Estimated by a model fitted to DFT

Pd(111)–Si-ended V3Si(111) interface; ML-estimated r²SCAN+rVV10 (remark: this method has passed no lab check, and failed one on pairs that react); work of interfacial separation per unit area: 4.49 J/m2
CrSb(10-10) grown on NaCl(100); ML-estimated r²SCAN+rVV10 (remark: this method failed a lab check: work of separation); interface separation energy: 0.21 J/m2
Immm Ti3B4(001) on Pnma CaSc2O4(100); ML-estimated r²SCAN+rVV10 (remark: this method failed a lab check: work of separation); interface separation energy: 1.33 J/m2
NbAs2(001) grown on TaAs2(20-1); ML-estimated r²SCAN+rVV10; interface separation energy: 2.42 J/m2
Rh(001)–SrHfO3(001) interface; ML-estimated r²SCAN+rVV10 (remark: this method failed a lab check: a work of adhesion's change between two substrates); work of interfacial separation per unit area: 1.69 J/m2
Im-3m V(100) on P63/mmc Hf2S(10-12); ML-estimated r²SCAN+rVV10; interface separation energy: 3.49 J/m2
MgAg(111) grown on tetragonal YSi2(001); ML-estimated r²SCAN+rVV10; interface separation energy: 1.96 J/m2
HfS2(0001) grown on Li2AgSb(110); ML-estimated r²SCAN+rVV10; interface separation energy: 0.62 J/m2
NbGe2(0001) grown on ThN(100); ML-estimated r²SCAN+rVV10; interface separation energy: 2.25 J/m2
B6P(0001) grown on NiCl2(0001); ML-estimated r²SCAN+rVV10; interface separation energy: 0.26 J/m2
Sc2C(01-11) grown on TaNi2(112); ML-estimated r²SCAN+rVV10; interface separation energy: 3.59 J/m2
PtAl(100) grown on TiH2(101); ML-estimated r²SCAN+rVV10; interface separation energy: 2.02 J/m2
ZrN(100) grown on LaScO3(100); ML-estimated r²SCAN+rVV10 (remark: this method failed a lab check: work of separation); interface separation energy: 1.78 J/m2
Ti(0001) on BaO(110) (rock salt structure); ML-estimated r²SCAN+rVV10 (remark: this method failed a lab check: a work of adhesion's change between two substrates); work of interfacial separation per unit area: 2.11 J/m2
Ba(110)–PtCoO2(01−12) interface; ML-estimated r²SCAN+rVV10 (remark: this method has passed no lab check, and failed one on pairs that react); work of interfacial separation per unit area: 2.31 J/m2
V3Sn(100) grown on Cu3NbSe4(100); ML-estimated r²SCAN+rVV10 (remark: this method failed a lab check: work of separation); interface separation energy: 1.55 J/m2
Al3Sc(111)–rutile-type TiO2(110) interface; ML-estimated r²SCAN+rVV10 (remark: this method failed a lab check: a work of adhesion's change between two substrates); work of interfacial separation per unit area: 1.83 J/m2
R-3m Sr3V2O8(01-12) on Fm-3m MgS(100); ML-estimated r²SCAN+rVV10; interface separation energy: 0.83 J/m2
Ir2P(111) grown on CoGe(001); ML-estimated r²SCAN+rVV10; interface separation energy: 3.86 J/m2
Pm-3m SmRh(110) on Cmce Ga(111); ML-estimated r²SCAN+rVV10; interface separation energy: 2.45 J/m2
Zr3Al3C5(0001) grown on YNi2(111); ML-estimated r²SCAN+rVV10; interface separation energy: 2.6 J/m2
TaIr3(100) grown on TiH2(101); ML-estimated r²SCAN+rVV10; interface separation energy: 4.12 J/m2
Cu2HgSiTe4(103) grown on Cu2ZnSiS4(010); ML-estimated r²SCAN+rVV10; interface separation energy: 0.35 J/m2
ScF3(110) grown on Cs2PtCl6(110); ML-estimated r²SCAN+rVV10; interface separation energy: 0.26 J/m2
P-62m Pt2Ge(10-11) on Ccce AuSn4(110); ML-estimated r²SCAN+rVV10; interface separation energy: 2.36 J/m2
Pm-3m SrTl(110) on F-43m GaP(110); ML-estimated r²SCAN+rVV10 (remark: this method failed a lab check: work of separation); interface separation energy: 1.4 J/m2
BiTi8O7(010) grown on TiN(100); ML-estimated r²SCAN+rVV10; interface separation energy: 1.78 J/m2
TiIr3(100) grown on ScPtSb(100); ML-estimated r²SCAN+rVV10 (remark: this method failed a lab check: work of separation); interface separation energy: 3.3 J/m2
PtSi(100) grown on FePd(101); ML-estimated r²SCAN+rVV10; interface separation energy: 3.24 J/m2
I4/mmm Pt2Si(112) on P-43n Ag3PO4(100); ML-estimated r²SCAN+rVV10 (remark: this method failed a lab check: work of separation); interface separation energy: 1.69 J/m2
Cu3TaSe4(110) grown on Rb2PbCl6(110); ML-estimated r²SCAN+rVV10; interface separation energy: 0.3 J/m2
CuAl(11-2) grown on Na3OCl(110); ML-estimated r²SCAN+rVV10 (remark: this method failed a lab check: work of separation); interface separation energy: 1.14 J/m2